These calculated values have been blurred a little, so none is exact

compound	space group	case	functional	remark	result
monoclinic ZrO2	-	Ta–La defect pair (Ta_{Zr}–La_{Zr})	approximate hybrid DFT (HSE06)	-	transition level ε(-/0) measured from the VBM 4.32 eV
monoclinic HfO2	-	Y–Mg defect pair (Y_{Hf}–Mg_{Hf})	approximate hybrid DFT (HSE06)	-	binding energy of the complex (positive if bound) for (Mg_{Hf}-Y_{Hf}) (q = -1) formed from Mg_{Hf} (q = 0) + Y_{Hf} (q = -1) 0.5 eV
zinc-blende GaP	F-43m, No. 216	H–H defect pair (H_{i}–H_{i})	approximate hybrid DFT (HSE06)	-	binding energy of the complex (positive if bound) for neutral pair from neutral constituents 2.67 eV
α-quartz GeO2	P3121, No. 152	vacancy–Hf defect pair (V_{Ge}–Hf_{Ge})	approximate hybrid DFT (HSE06)	the host may rearrange around Hf_Ge–v_Ge(+1); v_Ge can rearrange into a lower defect	binding energy of the complex (positive if bound) for (Hf_{Ge}-V_{Ge}) (q = +1) formed from Hf_{Ge} (q = +1) + V_{Ge} (q = 0) 2.44 eV